Estimated by a model fitted to DFT

[estimated r2SCAN+rVV10] P63/mmc Os(0001) on P42/n Ag4SiO4(110) (remark: this method failed a lab check: work of separation): interface separation energy = 2.25 J/m²
[estimated r2SCAN+rVV10] Immm V3B4(001) on P42/mnm TaO2(100): interface separation energy = 3.29 J/m²
[estimated r2SCAN+rVV10] Zr3Te(110)/HfRu(110) junction: interface separation energy = 3.71 J/m²
[estimated r2SCAN+rVV10] Sr(001) on SrO(001) (rock salt structure) (remark: this method failed a lab check: a work of adhesion's change between two substrates): work of interfacial separation per unit area = 0.56 J/m²
[estimated r2SCAN+rVV10] Nb4N5(001)/B(01-12) junction (remark: this method failed a lab check: work of separation): interface separation energy = 2.64 J/m²
[estimated r2SCAN+rVV10] MoB(001)/Cs(110) junction: interface separation energy = 1.05 J/m²
[estimated r2SCAN+rVV10] TiGa3(001)/InSbS3(001) junction (remark: this method failed a lab check: work of separation): interface separation energy = 1.51 J/m²
[estimated r2SCAN+rVV10] R-3m PtCoO2(0001) on P-3m1 TiS2(0001) (remark: this method failed a lab check: work of separation): interface separation energy = 3.29 J/m²
[estimated r2SCAN+rVV10] P6/mmm YCo5(11-21) on Pmmn TaNi3(010): interface separation energy = 4.77 J/m²
[estimated r2SCAN+rVV10] P21/m HfTe3(001) on Fm-3m MgO(100) (remark: this method failed a lab check: work of separation): interface separation energy = 0.48 J/m²
[estimated r2SCAN+rVV10] MnSb(10-10)/BaZnF4(010) junction (remark: this method failed a lab check: work of separation): interface separation energy = 0.4 J/m²
[estimated r2SCAN+rVV10] Pd(100)/PbZrO3(001) junction (remark: this method failed a lab check: work of separation): interface separation energy = 1.49 J/m²